Estimated by a model fitted to DFT

We ran ML-r²SCAN+rVV10 on HoHg(110) deposited on ZnTe(110) (remark: this method failed a lab check: work of separation) and found that its work of separation is 1.3 J/m². We ran ML-r²SCAN+rVV10 on ZrW2(111) deposited on Pd3Sn(111) and found that its work of separation is 4.3 J/m². When Co2FeSi(100) deposited on MoN(10-10) is calculated with ML-r²SCAN+rVV10, the work of separation is 4.2 J/m². When P63mc GaN(10-10) on Pbca HfO2(001) is calculated with ML-r²SCAN+rVV10, the work of separation is 1.7 J/m². When CaGeN2(100) deposited on ZnAs(001) is calculated with ML-r²SCAN+rVV10, the work of separation is 1.6 J/m². When YRh2(111) deposited on NaRhO2(0001) is calculated with ML-r²SCAN+rVV10 (remark: this method failed a lab check: work of separation), the work of separation is 2.3 J/m². When MoSi2(101) deposited on NiAs(10-11) is calculated with ML-r²SCAN+rVV10, the work of separation is 2.6 J/m². When Pb(001)/ZnO(10−10) is calculated with ML-r²SCAN+rVV10 (remark: this method failed a lab check: a work of adhesion's change between two substrates), the work of separation is 0.7 J/m². When hexagonal Co(0001) deposited on MgB4(100) is calculated with ML-r²SCAN+rVV10 (remark: this method failed a lab check: work of separation), the work of separation is 2.6 J/m². When P4/mmm TiAl(001) on I4/mcm CuAl2(101) is calculated with ML-r²SCAN+rVV10, the work of separation is 3.8 J/m². We ran ML-r²SCAN+rVV10 on Pm-3m SrTl(111) on Fm-3m BaF2(111) (remark: this method failed a lab check: work of separation) and found that its work of separation is 0.5 J/m². We ran ML-r²SCAN+rVV10 on Nb2GaC(0001) deposited on CdF2(110) (remark: this method failed a lab check: work of separation) and found that its work of separation is 2.8 J/m².